Estimates for ideal, clean interfaces

formula; method; work per unit area to separate the interface into two free surfaces [J/m²]
P6/mmm LaGa2(0001) on Pm-3m LaZn(100); ML-r2SCAN+rVV10; 2.8